Estimates, from a fitted model

For each compound: ML-estimated zero-frequency dielectric constant; ML-estimated total thermal conductivity [W/(m K)]; ML-estimated band gap [eV]
SrSe$_{0.8}$Te$_{0.2}$ 10 4.15 3.7
Mg$_{0.97}$Fe$_{0.03}$O 10 20.5 5.2
PtI 10 15.9 1.1
TeBr$_{4}$ 9 0.54 2.4
Cd$_{4}$Sb$_{2}$S$_{9}$ 17 1.08 2.1
CrCoSb$_{2}$N$_{4}$O$_{13}$ 6.7 1.94 2.6
GaO6TaTi 36 3.92 3.5
SrFeAsO 18 3.94 0.37